A fitted model's guesses for possibly hypothetical materials

Q: What does ML-DFT (r2SCAN) give for amorphous 42Y$_{2}$O$_{3}$-35Ga$_{2}$O$_{3}$-23Al$_{2}$O$_{3}$ (mol%) (remark: a learned potential made the glass)?
A: The formation energy is -3.07 eV atom⁻¹.

Q: What does ML-r2SCAN+D3 give for a-As$_{19}$Ga$_{13}$S$_{68}$ (remark: a learned potential made the glass)?
A: The predicted bandgap energy with band tails omitted is 1.78 eV.

Q: What does ML-r2SCAN+rVV10 give for NbSe$_{3}$(10$\bar{1}$) (P2$_{1}$/m) deposited on MgSb$_{2}$O$_{6}$(101) (P4$_{2}$/mnm) (remark: this method failed a lab check)?
A: The separation work is 0.49 J/m2.

Task: estimate the ML-DFT (r2SCAN) result for a dilute Cu solute in Ir (space group Fm-3m).
Answer: enthalpy of dissolution of the solute from its elemental form 0.48 eV

Task: estimate the ML-r2SCAN+rVV10 result for BaBe11As2P6 (space group I-4m2).
Answer: shear modulus G 64 GPa

Q: What does ML-DFT (r2SCAN) give for Ti3Pd on amorphous SiO2 (remark: a learned potential made the glass)?
A: The work of separation W$_{sep}$ without relaxation is 2.65 J/m2.

Task: estimate the ML-r2SCAN+rVV10 result for tetragonal CsHf$_{2}$S$_{6}$Se$_{4}$ (space group I4/m).
Answer: predicted band gap 0.00 eV

Q: What does ML-DFT (r2SCAN) give for a neutral O vacancy in LaAlSiO5 (space group Pnnm) (O-rich)?
A: The E$_{f}$ is 5.95 eV.

Q: What does ML-r2SCAN with HSE06 band edges give for an O monovacancy (V$_{O}$) in orthorhombic O$_{4}$SnTi (space group Cmmm) (under the most favorable growth conditions for the defect) (remark: further charges may be stable)?
A: The formation energy with the Fermi level at midgap is -0.05 eV.

Q: What does ML-DFT (r2SCAN) give for a neutral S monovacancy (V$_{S}$) in trigonal AsIn$_{5}$S$_{4}$ (space group P3) (S-rich regime)?
A: The E$_{f}$ is 2.21 eV.

Q: What does an ML model of a learned potential give for amorphous 41.8La$_{2}$O$_{3}$-58.2SiO$_{2}$ (mol%)?
A: The mass density ρ$_{m}$ is 4.95 g/cm3.

Q: What does ML-hybrid DFT (HSE06) give for Nb on Hf's site in Ca6HfO8 (space group Fm-3m) (remark: further charges may be stable)?
A: The (1+/0) CTL above the VBM is 4.35 eV.

Q: What does ML-r2SCAN+D3 give for a-Ge$_{19}$Sb$_{15}$Si$_{66}$ (remark: a learned potential made the glass)?
A: The predicted bandgap energy with band tails omitted is 1.52 eV.

Q: What does ML-r2SCAN+rVV10 give for K4CaSn5Te5Se4 (space group R-3m)?
A: The bulk modulus is 35.5 GPa.

Task: estimate the ML-hybrid DFT (HSE06) result for a Si monovacancy (V$_{Si}$) in tetragonal C$_{2}$LiSi (space group I4$_{1}$/a) (remark: further charges may be stable).
Answer: (1+/0) CTL above the VBM 1.07 eV

Q: What does ML-r2SCAN, quasi-harmonic to first order give for Th3P4-type Nd$_{3}$Te$_{4}$?
A: The α$_{V}$/3 at 300 K (r2SCAN) is 20.7 ×10⁻⁶ K⁻¹.